Crystal; Method; Remark; Ideal work of separation [J m⁻²]
Ir3Si4(100)/Al(100); ML-r2SCAN+rVV10; this method failed a lab check; 2.7
P63/mmc Tc(0001) on F-43m YPtSb(110); ML-r2SCAN+rVV10; this method failed a lab check; 2.9